Surrogate-model predictions

| Compound | Theory | Remark | Work of separation [J/m²] |
|---|---|---|---|
| film of hexagonal cobalt (10-10) on trigonal silica (10-10) | ML-estimated r2SCAN+rVV10 | this method failed a lab check: work of separation | 2.59 |
| film of cubic ScPd3 (110) on hexagonal zinc (0001) | ML-estimated r2SCAN+rVV10 | - | 3.02 |
| film of palmierite-type barium orthovanadate (01-12) on rhombohedral barium titanate (11-20) | ML-estimated r2SCAN+rVV10 | - | 1.13 |
| film of AlB2-type ThNi2 (0001) on cubic xenon (110) | ML-estimated r2SCAN+rVV10 | this method failed a lab check: work of separation | 0.26 |